{"formula": "ZnGeO3(0001) (R-3)/Na2S(110) (Fm-3m) heterojunction", "xc": "ML-r2SCAN+rVV10 with HSE06 band edges", "VBM of ZnGeO3 relative to Na2S [eV]": -1.62}
{"formula": "CaO2(001) (I4/mmm)/Nd2O2Se(0001) (P-3m1) heterojunction, coincidence cell 2", "xc": "ML-r2SCAN+rVV10 with HSE06 band edges", "remark": "4f levels left out", "VBM of CaO2 relative to Nd2O2Se [eV]": -1.69}